Estimated by a model fitted to DFT

4H-SiC (P63mc), Ti substituting for Si paired with Bi occupying one C site at nearest-neighbour distance / ML-HSE06 / binding energy (positive if they attract) (Bi_C(-1) + Ti_Si(0) → Bi_C–Ti_Si(-1)) 0.95 eV
monoclinic HfO2 (P21/c), Fe_Hf-Sr_Hf complex / ML-HSE06 / pair binding energy at total charge +1 0.71 eV